Estimated by a model fitted to DFT

B1 MgO, (S_O–Cr_i) defect complex
functional: ML-HSE
pair binding energy (positive if bound) for (S_O–Cr_i)³⁺ from S_O⁰ + Cr_i³⁺: 0.36 eV